Surrogate-model predictions

Pm-3m FeNi3(110) on I4/mmm La2O2Te(103) by ML-r2SCAN+rVV10 (remark: this method failed a lab check: work of separation) => work of separation per unit area 1.49 J/m^2
CsCl-type HoHg (100) on top of trigonal Ti$_3$O (0001) by ML-r2SCAN+rVV10 => work of separation per unit area 3.29 J/m^2
Cm ScAl3N4(010) [wurtzite (11-20)] on Fm-3m Ba2MgWO6(111) by ML-r2SCAN+rVV10 => work of separation per unit area 1.59 J/m^2
W (110) on top of LiYF$_4$ (112) by ML-r2SCAN+rVV10 (remark: this method failed a lab check: a work of adhesion's change between two substrates) => interface separation energy 0.63 J/m^2